# Values estimated by a neural network for materials that may not exist (not calculations)

Calculations on Cs2PaSe3 (Cmcm, #63) with ML-HSE06 yield an electronic permittivity of 4.3.

With ML-r2SCAN, we obtain for Al4As4Ir3Ru (Pnma) an estimated band gap of 0.0 eV.

With ML-r2SCAN, we obtain for 94.7GeO2-5.3Al2O3 glass (mol%) (remark: a learned potential made the glass) a formation energy of -2.2 eV/atom.

With ML-r2SCAN+rVV10, we obtain for a (110)-oriented surface of Ag2TeO2 (C2/m, #12) a surface energy of 0.4 J/m².

Calculations on Y2Pt2Bi (P4/mbm, #127) with ML-PBEsol with spin–orbit coupling yield a resistivity at 300 K of 36 μΩ cm.

With ML-r2SCAN with HSE06's shift, we obtain for 57WO3-43TiO2 glass (mol%) (remark: a learned potential made the glass; this method failed a lab check) an estimated Tauc gap of 4.0 eV.

With ML-r2SCAN, we obtain for TiTa2Ru5Si2 (P4/mbm, #127) a formation energy of -0.7 eV per atom.

Calculations on a (100)-oriented surface of Hf3Co3RhSn2 (Imm2, #44) with ML-r2SCAN yield a surface energy of 2.1 J/m².

With ML-r2SCAN with HSE06's shift, we obtain for 31.4K2O-57.1SiO2-7.1Na2O-4.3Li2O glass (mol%) (remark: a learned potential made the glass; this method failed a lab check) an estimated Tauc gap of 5.1 eV.

With ML-r2SCAN+rVV10, we obtain for Sn6Nb5S16 (Cm, #8) an estimated band gap of 0.0 eV.

Calculations on MoCl4 (P-1) with ML-r2SCAN+U+rVV10 and HSE06 yield a static dielectric constant of 6.0.

Calculations on ScMo2O3(PO4)2 (P21/m, #11) with ML-r2SCAN+U yield an estimated band gap of 1.5 eV.

With ML-r2SCAN, we obtain for SrFeCoC2 (I-4m2, #119) a shear modulus of 73 GPa.

Calculations on monoclinic ZrO2 (11-1)/hexagonal MoS2 (0001) with ML-r2SCAN+rVV10 (remark: this method failed a lab check) yield a work of separation of 0.4 J/m².

With ML-r2SCAN with HSE06's shift, we obtain for amorphous Sb37As16Te43Se4 (remark: a learned potential made the glass; this method failed a lab check) an estimated Tauc gap of 0.6 eV.

Calculations on Se on S's site in HgZn2SeS2 (Cmc21) (in the growth that favours it most) with ML-r2SCAN+rVV10 with HSE06 band edges (remark: further charges may be stable) yield a formation energy with Fermi level in mid gap of 0.0 eV.